Machine-learning estimates

Formula & Symmetry & Method & Remark & R2SCAN gap without the coupling [eV] \\
\hline
Rb$_{6}$Au$_{3}$Se$_{5}$S$_{7}$ & Pc, no. 7 & ML-r²SCAN & - & 1.15 \\
Fr₂AsBr₅ & I4mm, No. 107 & ML-r²SCAN & - & 2.86 \\
Cs$_{2}$K$_{3}$AuSb$_{2}$ & R$\bar{3}$m, no. 166 & ML-r²SCAN & - & 1.46 \\
Ga$_3$O$_6$Tm & P$\bar{1}$ & ML-r²SCAN & 4f levels left out & 3.49 \\
KCaBiCl6 & P-31c & ML-r²SCAN & - & 4.68 \\
Cd$_{2}$VN$_{4}$ & Pnma, no. 62 & ML-r²SCAN & - & 0.49 \\
CaGeV$_{2}$O$_{8}$ & P$\bar{3}$, no. 147 & ML-r²SCAN & - & 3.52 \\
Sc$_{2}$P$_{3}$O$_{9}$F$_{3}$ & P$\bar{1}$, no. 2 & ML-r²SCAN & - & 5.47 \\
Ag2ZrF6 & P21/c & ML-r²SCAN & - & 3.02 \\
Rb$_{3}$KSn$_{2}$Bi$_{2}$ & P3m1, no. 156 & ML-r²SCAN & - & 0.31 \\
Tl$_{2}$PbZn$_{2}$Se$_{4}$ & C222, no. 21 & ML-r²SCAN & - & 1.09 \\
Ac$_{2}$TeSF$_{2}$ & P$\bar{3}$m1, no. 164 & ML-r²SCAN & - & 1.86 \\
BiCu$_{2}$SbS$_{4}$ & I$\bar{4}$2m, no. 121 & ML-r²SCAN & - & 0.65 \\
NaLiV$_{2}$O$_{6}$ & C2/c, no. 15 & ML-r²SCAN & - & 3.48 \\
Sc$_{2}$ZrWO$_{8}$ & Cmmm, no. 65 & ML-r²SCAN & - & 2.76 \\
Li5NbSe4F2 & Amm2 & ML-r²SCAN & - & 1.46 \\
C5H5F5O2Zn & P-1 & ML-r²SCAN & - & 4.47 \\
Sc2IClO2 & P4/nmm & ML-r²SCAN & - & 2.67 \\
FrLiCdPo$_{2}$ & I$\bar{4}$m2, no. 119 & ML-r²SCAN & - & 1.13 \\
LiAlSF$_{8}$ & Immm, no. 71 & ML-r²SCAN & - & 4.69 \\
C$_{12}$H$_{14}$CoN$_{4}$O$_{6}$ & P$\bar{1}$, no. 2 & ML-r²SCAN & - & 1.68 \\
CsRbWO2F4 & Ama2 & ML-r²SCAN & - & 4.22 \\
Rb$_{3}$Dy$_{2}$(NH$_{2}$)$_{9}$ & R$\bar{3}$c, no. 167 & ML-r²SCAN & 4f levels left out & 3.14 \\
CsNaPbF$_{6}$ & P312, no. 149 & ML-r²SCAN & - & 4.49 \\
KAcSnO$_{4}$ & I4mm, no. 107 & ML-r²SCAN & - & 3.64 \\
CeCuBr$_{6}$ & C2/m, no. 12 & ML-r²SCAN & - & 0.71 \\
CaNpO3 & C2/m & ML-r²SCAN & - & 1.34 \\
LiAg$_{3}$Br$_{4}$ & I$\bar{4}$2m, no. 121 & ML-r²SCAN & - & 2.08 \\
Lu$_{6}$TlW$_{3}$SeO$_{22}$ & P2/c, no. 13 & ML-r²SCAN & - & 0.68 \\
C$_{16}$H$_{16}$Cl$_{2}$GaSrO$_{3}$ & P$\bar{1}$, no. 2 & ML-r²SCAN & - & 2.96 \\
C18H18Cl2F4Sm2Pd & P-1 & ML-r²SCAN & 4f levels left out & 2.71 \\
Ba$_{5}$Cd$_{2}$Sb$_{4}$O$_{2}$ & C2/m, no. 12 & ML-r²SCAN & - & 0.20 \\